| compound | space group | method | result |
|---|---|---|---|
| Sc₅SiN₂ | Cmcm, no. 63 | ML-r²SCAN | Young's modulus E 196 GPa |
| LaRu4SiAl2 | Pmm2 | ML-r²SCAN | D(EF) 0.67 per eV per atom |
| LiErP₂O₇ | P2₁, no. 4 | ML-r²SCAN | cV(298 K) 0.509 J/g·K |
| Sb₂AlCrO₆ | R3, no. 146 | ML-r2SCAN+U | energy separation to the next conduction band of the same spin 0.28 eV |